1. Cd<sub>2</sub>Tc<sub>2</sub>Sb<sub>5</sub>AuO<sub>20</sub> [P-1]: ML-r2SCAN+rVV10 conduction-band effective mass 2.0 m_e
2. AsOCl<sub>3</sub> [P4<sub>2</sub>/mnm]: ML-r2SCAN+rVV10 conduction-band effective mass 0.8 m_e
3. C<sub>5</sub>F<sub>11</sub>NO<sub>2</sub>S [Pmma]: ML-r2SCAN+rVV10 conduction-band effective mass 7 m_e
4. RbV<sub>2</sub>AsO<sub>8</sub> [P-3]: ML-r²SCAN conduction-band effective mass 4 m_e
5. PrTlB4IClO8 [P-1]: ML-r2SCAN+rVV10 conduction-band effective mass 1.2 m_e
6. Tl<sub>4</sub>HfS<sub>4</sub> [P-1]: ML-r2SCAN+rVV10 conduction-band effective mass 0.7 m_e
7. AgCrMo<sub>2</sub>O<sub>8</sub> [P-3m1]: ML-r2SCAN+U conduction-band effective mass 2.6 m_e
8. CrSnSbO6 [P42nm]: ML-r2SCAN+U conduction-band effective mass 0.4 m_e
9. SrCdSiGe2Te6O2 [R3]: ML-r²SCAN conduction-band effective mass 0.4 m_e
10. In<sub>12</sub>Te<sub>9</sub>P<sub>4</sub>Se<sub>3</sub> [P3<sub>1</sub>21]: ML-r2SCAN+rVV10 conduction-band effective mass 0.14 m_e
11. Al<sub>8</sub>Co<sub>2</sub>Cu<sub>2</sub>O<sub>17</sub> [P-1]: ML-r²SCAN conduction-band effective mass 14 m_e
12. Na<sub>3</sub>SrCa<sub>2</sub>Mn<sub>3</sub>O<sub>12</sub> [P2<sub>1</sub>]: ML-r2SCAN+U conduction-band effective mass 14 m_e